Surrogate-model predictions

surrogate r2SCAN+rVV10 run on Ni3Se2(10-11) [R32]/LaCu2(10-11) [P6/mmm] junction finished: work of separation = 1.8 J m-2
surrogate r2SCAN+rVV10 run on Rh2P(110) [Fm-3m]/ZrN(100) [Fm-3m] junction finished: work of separation = 2.5 J m-2
surrogate r2SCAN+rVV10 run on Au(001) on Si2N2O(010) (sinoite structure) (remark: this method failed its lab check) finished: work of separation = 1.3 J m-2
surrogate r2SCAN+rVV10 run on K2S(110) [Fm-3m]/Sr2SnS4(100) [Ama2] junction finished: work of separation = 0.6 J m-2
surrogate r2SCAN+rVV10 run on LuRh2(100) [Fd-3m]/Nb3Si(100) [P4_2/n] junction finished: work of separation = 4.6 J m-2
surrogate r2SCAN+rVV10 run on RbSmO2(10-11) [R-3m]/LaVO4(010) [P2_1/c] junction finished: work of separation = 1 J m-2
surrogate r2SCAN+rVV10 run on ScAl3(110) [Pm-3m]/Mg2Sn(111) [Fm-3m] junction (remark: this method failed a lab check: work of separation) finished: work of separation = 1.4 J m-2
surrogate r2SCAN+rVV10 run on HfH2(101) [I4/mmm]/WSe2(0001) [P6_3/mmc] junction (remark: this method failed a lab check: work of separation) finished: work of separation = 1.1 J m-2
surrogate r2SCAN+rVV10 run on Cr2AlC(0001) [P6_3/mmc]/Nb(110) [Im-3m] junction finished: work of separation = 5.1 J m-2
surrogate r2SCAN+rVV10 run on NdGa2(10-11) [P6/mmm]/Mg2NF(101) [I4_1/amd] junction (remark: this method failed a lab check: work of separation) finished: work of separation = 1.6 J m-2
surrogate r2SCAN+rVV10 run on Ho(10-10) [P6_3/mmc]/BaMg2As2(0001) [P-3m1] junction (remark: this method failed a lab check: work of separation) finished: work of separation = 1.5 J m-2
surrogate r2SCAN+rVV10 run on Ta3N5(110) [Cmcm]/MgTiO3(01-12) [R-3] junction finished: work of separation = 1.5 J m-2
surrogate r2SCAN+rVV10 run on W5Si3(110) [I4/mcm]/SmRh(111) [Pm-3m] junction finished: work of separation = 3.9 J m-2
surrogate r2SCAN+rVV10 run on P63/mmc Ti(10-11) on I4/mmm Ba2ZrO4(110) (remark: this method failed a lab check: work of separation) finished: work of separation = 1.9 J m-2
surrogate r2SCAN+rVV10 run on Ti3SiC2(0001) [P6_3/mmc]/YB2(10-11) [P6/mmm] junction finished: work of separation = 3.2 J m-2
surrogate r2SCAN+rVV10 run on Pnnm In4Te3(010) on Fm-3m SnTe(100) finished: work of separation = 0.3 J m-2
surrogate r2SCAN+rVV10 run on Ir(110) [Fm-3m]/CaI2(0001) [P-3m1] junction (remark: this method failed a lab check: work of separation) finished: work of separation = 0.6 J m-2
surrogate r2SCAN+rVV10 run on TiAl(110) [P4/mmm]/BiCuS2(001) [Pnma] junction (remark: this method failed a lab check: work of separation) finished: work of separation = 2 J m-2
surrogate r2SCAN+rVV10 run on RhSi(110) [P2_13]/Ni(111) [Fm-3m] junction finished: work of separation = 3.9 J m-2
surrogate r2SCAN+rVV10 run on FePt(001) [P4/mmm]/ZrS(001) [P4/nmm] junction finished: work of separation = 2.3 J m-2
surrogate r2SCAN+rVV10 run on P4/mmm FeNi(101) on Fm-3m CaO(100) (remark: this method failed a lab check: work of separation) finished: work of separation = 1.1 J m-2
surrogate r2SCAN+rVV10 run on PdSe2(001) [Pbca]/OsP2(101) [Pnnm] junction finished: work of separation = 1.3 J m-2
surrogate r2SCAN+rVV10 run on PrMg2(110) [Fd-3m]/PtCoO2(01-12) [R-3m] junction finished: work of separation = 3.3 J m-2
surrogate r2SCAN+rVV10 run on PtTe(0001) [R-3m]/NbN(10-12) [P-6m2] junction finished: work of separation = 2.1 J m-2
surrogate r2SCAN+rVV10 run on Fm-3m NdS(100) on Pm-3m KMgF3(110) (remark: this method failed a lab check: work of separation) finished: work of separation = 0.9 J m-2
surrogate r2SCAN+rVV10 run on PdGe(101) [Pnma]/TiNiSn(110) [F-43m] junction (remark: this method failed a lab check: work of separation) finished: work of separation = 2.8 J m-2
surrogate r2SCAN+rVV10 run on Ga2Te5(101) [I4/m]/SrZnO2(101) [Pnma] junction finished: work of separation = 0.6 J m-2
surrogate r2SCAN+rVV10 run on BiTi8O7(010) [Cmmm]/TiB2(0001) [P6/mmm] junction finished: work of separation = 3.7 J m-2
surrogate r2SCAN+rVV10 run on ThP(100) [Fm-3m]/NbN(100) [Fm-3m] junction finished: work of separation = 1.4 J m-2
surrogate r2SCAN+rVV10 run on I4/mmm ZrH2(101) on I4/m Nb4N5(100) finished: work of separation = 2.2 J m-2
surrogate r2SCAN+rVV10 run on Gd2BiO2(101) [I4/mmm]/KHoS2(0001) [R-3m] junction (remark: this method failed a lab check: work of separation) finished: work of separation = 1 J m-2
surrogate r2SCAN+rVV10 run on Cu2SnTe3(101) [Imm2]/TaIrTe4(001) [Pmn2_1] junction finished: work of separation = 0.4 J m-2